Approximate values: calculated results with some random noise added.

Applied to migration of the Au_Rh–Va_Rh pair in fcc Rh, approximate r2SCAN meta-GGA gives the binding energy of the solute-vacancy pair (positive when bound) as 0.3 eV.
Approximate PBE0 predicts the Eb (Lu_Hf^{+} + Zr_Hf^{0} ⇌ (Lu_Hf–Zr_Hf)^{+}, energy cost of separating the pair) for the lutetium–zirconium complex (Lu_Hf–Zr_Hf) in monoclinic HfO2 to be about -0.22 eV.
At the approximate HSE06 hybrid DFT level, the acceptor ionization energy (0/-) for the tungsten–hydrogen complex (W_Mo–H_i) in molybdenite (MoS2) (P6_3/mmc, no. 194) is 0.54 eV.
The approximate HSE06 + SOC prediction for the shift in the Schottky barrier for electrons of As_i in the a-Ti0.50(Si,Ge)0.50 layer of a contact to Si0.5Ge0.5 (site 3, coordination 3 Ti + 2 Ge + 2 Si, sample 17) is 0.17 eV.
In this work, the Eb (neutral pair from neutral constituents, energy cost of separating the pair) for the aluminum–lanthanum complex (Al_Hf–La_Hf) in ordered Hf0.5Zr0.5O2 (Pc, no. 7, alloy in an ordered configuration) (remark: the host may rearrange around Al_Hf–La_Hf(0)) at the approximate HSE06 hybrid DFT level is 1.22 eV.
For the aluminum–nitrogen complex (Al_Sn–N_O) in rutile SnO2 (P4_2/mnm, no. 136) (remark: Al_Sn–N_O(+3) has rearranged away from the named sites), we find the approximate r2SCAN meta-GGA metastable (3+/2+) CTL above the VBM to be about 0.94 eV.
What does approximate HSE06 hybrid DFT give for the metastable (2-/3-) CTL above the VBM of the magnesium–magnesium complex (Mg_Ti–Mg_Ti) in rutile (TiO2) (remark: sensitive to the host's soft mode)? 0.41 eV.
For the silicon–vacancy complex (Si_Sc–Va_Sc) in cubic Sc2O3 (Ia-3, no. 206), we find the approximate r2SCAN meta-GGA (2-/4-) CTL above the VBM to be 4.88 eV.
We consider the nitrogen–yttrium complex (N_O–Y_Zr) in baddeleyite (ZrO2), for which the approximate HSE06 hybrid DFT Eb (N_O^{-} + Y_Zr^{-} ⇌ (N_O–Y_Zr)^{2-}, energy cost of separating the pair) is about -0.45 eV.
Evaluating the energy of segregation to the interface from within GaN for Sc substituting for Al or Ga at the AlN/GaN(0001) interface (impurity sheet density 2.85×10¹⁴ cm⁻²) with approximate r2SCAN meta-GGA gives -0.1 eV.
Density functional theory with approximate r2SCAN meta-GGA puts the metastable (2+/+) CTL above the VBM for the gallium–nitrogen complex (Ga_Zr–N_O) in m-ZrO2 at 2.2 eV.
For C replacing Ge or Si at the interface between Si0.75Ge0.25 and the Si(001) substrate (impurity sheet density 1.69×10¹⁴ cm⁻²) (remark: the alloy is an ordered stand-in), the energy of segregation to the interface from within Si0.75Ge0.25 expected from approximate r2SCAN meta-GGA is -0.1 eV.
[approximate HSE06 hybrid DFT] The energy of segregation to the interface from within Si0.5Ge0.5 for interfacial O_i in Si0.5Ge0.5/Ge(001) (impurity sheet density 1.55×10¹⁴ cm⁻²) (remark: the alloy is an ordered stand-in) is 0.04 eV.
Result for Ba in Cu at 650 K, approximate r2SCAN meta-GGA level, free energy of grain boundary segregation: -2.5 eV.
The approximate r2SCAN meta-GGA functional places the energy of segregation to the interface from within Si0.5Ge0.5 for Si0.5Ge0.5 on Ge(001) with a substitutional Zn impurity (Ge or Si site) at the interface (impurity sheet density 1.55×10¹⁴ cm⁻²) (remark: the alloy is an ordered stand-in) at -0.30 eV.
The approximate HSE06 hybrid DFT number for the energy of the substitutional solute in the first atomic layer on the Si side, relative to the primary interface site of Sb replacing Ge or Si at the interface between Si0.5Ge0.5 and the Si(001) substrate (impurity sheet density 1.69×10¹⁴ cm⁻²) (remark: the alloy is an ordered stand-in) is about 0.0 eV.
According to approximate HSE06 hybrid DFT, the Eb (C_O^{2-} + Zr_Al^{-} ⇌ (C_O–Zr_Al)^{3-}, energy cost of separating the pair) for the carbon–zirconium complex (C_O–Zr_Al) in sapphire (Al2O3) (remark: C_O–Zr_Al(-3) has rearranged away from the named sites; the host may rearrange around C_O–Zr_Al(-3)) equals about 0.38 eV.
